Rough figures, taken from calculations and perturbed at random.

The approximate r2SCAN meta-GGA number for the migration barrier along [0 0 1] of interstitial Na diffusion in β-Si3N4 (1+ charge state) is 0.4 eV.
The energy barrier for three-dimensional migration that approximate HSE06 hybrid DFT assigns to Ge migration by the interstitial mechanism in In2O3 (Ia-3, bixbyite, charge +2) is 1.44 eV.
In this work, the energy barrier for three-dimensional migration for migration of the Sn_Nb–V_Nb pair in bcc Nb at the approximate r2SCAN meta-GGA level is 0.73 eV.
Turning to interstitial Na diffusion in β-Si3N4 (1+ charge state), the approximate r2SCAN meta-GGA migration barrier along [0 0 1] amounts to 0.0 eV.
If approximate HSE06 hybrid DFT is used for interstitial Ti diffusion in bixbyite Y2O3 (2+ charge state, unpaired electrons: 2), the resulting energy barrier for three-dimensional migration is about 1.7 eV.
For reference, the approximate r2SCAN meta-GGA migration barrier along [1 0 1] for interstitial Sb diffusion in monoclinic ZrO2 (5+ charge state) (remark: r2SCAN's barrier changed by -0.31 eV from the smaller supercell to the larger, so it may not be converged in the cell's size) is about 2.5 eV.
Within the approximate r2SCAN meta-GGA approximation, the energy barrier for three-dimensional migration for Zn migration by the vacancy mechanism in ZrN (Fm-3m, rock-salt, on Zr's site, paired with a vacancy of Zr) (remark: The lowest form has the vacancy as far from the guest as the definition allows, so they may repel, and be kept together only by the definition) takes the value about 3.23 eV.
With the approximate HSE06 hybrid DFT functional, the energy barrier for three-dimensional migration for interstitial Ga diffusion in cuprite Cu2O (1+ charge state) works out to 0.56 eV.
For the energy barrier for three-dimensional migration of interstitial Si diffusion in zinc-blende ZnTe (2+ charge state), approximate HSE06 hybrid DFT yields 1.35 eV.
The approximate r2SCAN meta-GGA data give the energy barrier for three-dimensional migration for interstitial Sb diffusion in zinc-blende ZnS (1+ charge state) as 0.7 eV.
System: interstitial Zn diffusion in rhombohedral LiTaO3 (2+ charge state); functional: approximate r2SCAN meta-GGA; E_m in the (0 0 1) plane: about 1.7 eV.
